# Properties predicted by machine learning for possibly hypothetical materials (not first-principles results)

When hexagonal KInSe in No. 194 is calculated with ML-DD-r²SCANH with spin-orbit coupling, the predicted band gap is 1.23 eV.